Machine-learning estimates, not calculations

We ran ML-estimated r²SCAN+rVV10 on the P6<sub>3</sub>/mmc NiSb(10-10)/Imma BaAg<sub>2</sub>(121) interface and found that its work of separation is 1.5 J/m².
When the interface between Sc(0001) and SrSnO<sub>3</sub>(001) (orthorhombic perovskite structure) is calculated with ML-estimated r²SCAN+rVV10 (remark: this method failed a lab check: a work of adhesion's change between two substrates), the work of separation is 5.2 J/m².
When the P4<sub>2</sub>/mnm CoGa<sub>3</sub>(001)/Pm-3m LiTl(110) interface is calculated with ML-estimated r²SCAN+rVV10, the work of separation is 1.8 J/m².
When C2/m Sr2Ru3O10(100) on Fm-3m Au(111) is calculated with ML-estimated r²SCAN+rVV10, the work of separation is 0.7 J/m².
We ran ML-estimated r²SCAN+rVV10 on the Fm-3m LiCl(100)/P4/nmm BiOI(001) interface and found that its work of separation is 0.2 J/m².
When the P6/mmm ThIr<sub>5</sub>(0001)/P6<sub>3</sub>/mmc Ta<sub>3</sub>AlC<sub>2</sub>(0001) interface is calculated with ML-estimated r²SCAN+rVV10, the work of separation is 6.7 J/m².
When Pm-3m LaSn3(110) on Pnnm InS(100) is calculated with ML-estimated r²SCAN+rVV10 (remark: this method failed a lab check: work of separation), the work of separation is 1 J/m².
When Pm-3m HoHg(100) on Cmcm HfTe5(010) is calculated with ML-estimated r²SCAN+rVV10, the work of separation is 2.3 J/m².
When the P6/mmm LaGa<sub>2</sub>(0001)/Cmcm ZrSi<sub>2</sub>(001) interface is calculated with ML-estimated r²SCAN+rVV10, the work of separation is 2.1 J/m².
We ran ML-estimated r²SCAN+rVV10 on the R3m BaTiO<sub>3</sub>(11-20)/R-3c AlF<sub>3</sub>(10-14) interface and found that its work of separation is 1.5 J/m².
When Pm-3m ScRh3(100) on I4mm BaSrTi2O6(110) [perovskite (100)] is calculated with ML-estimated r²SCAN+rVV10 (remark: this method failed a lab check: work of separation), the work of separation is 2.8 J/m².
When the Pm-3m LaPd<sub>3</sub>(100)/I4/mmm NbPd<sub>3</sub>(001) interface is calculated with ML-estimated r²SCAN+rVV10, the work of separation is 4.5 J/m².
When the interface between Sc(0001) and B-terminated Ta<sub>2</sub>B(001) (CuAl2 structure) is calculated with ML-estimated r²SCAN+rVV10 (remark: this method has passed no lab check, and failed one on pairs that react), the work of separation is 3.9 J/m².
We ran ML-estimated r²SCAN+rVV10 on P4/mmm TiAl(001) on Fd-3m ZrW2(111) and found that its work of separation is 5.8 J/m².
When the Fm-3m Co<sub>2</sub>MnSi(111)/P6<sub>3</sub>/mmc Ti<sub>3</sub>SiC<sub>2</sub>(0001) interface is calculated with ML-estimated r²SCAN+rVV10, the work of separation is 5 J/m².
When Sr(111) on Ga2O3(100) (β-gallia structure) is calculated with ML-estimated r²SCAN+rVV10 (remark: this method failed a lab check: a work of adhesion's change between two substrates), the work of separation is 1.4 J/m².
When the C2/m CoGe(001)/Fm-3m Cu(100) interface is calculated with ML-estimated r²SCAN+rVV10, the work of separation is 2.9 J/m².
When the P2<sub>1</sub>/m PbTi<sub>3</sub>O<sub>7</sub>(001)/Pnma ThS<sub>2</sub>(001) interface is calculated with ML-estimated r²SCAN+rVV10, the work of separation is 1.2 J/m².
When C2 Ni5Ge3(100) on Fd-3m HfMo2(111) is calculated with ML-estimated r²SCAN+rVV10, the work of separation is 4.8 J/m².
When the Pnnm CuSe<sub>2</sub>(101)/Im-3m Cs(100) interface is calculated with ML-estimated r²SCAN+rVV10, the work of separation is 1.4 J/m².
We ran ML-estimated r²SCAN+rVV10 on the P6<sub>3</sub>/mmc WB<sub>2</sub>(0001)/P6<sub>3</sub>/mmc NbSe<sub>2</sub>(0001) interface and found that its work of separation is 2.5 J/m².
When the Pm-3m ScPt<sub>3</sub>(100)/Fm-3m ScSe(100) interface is calculated with ML-estimated r²SCAN+rVV10, the work of separation is 3.2 J/m².
When R-3m Sb(01-15) on Pm-3m NbIr3(110) is calculated with ML-estimated r²SCAN+rVV10, the work of separation is 3.1 J/m².
When the Cmcm CaAg(111)/Fm-3m Xe(100) interface is calculated with ML-estimated r²SCAN+rVV10 (remark: this method failed a lab check: work of separation), the work of separation is 0.1 J/m².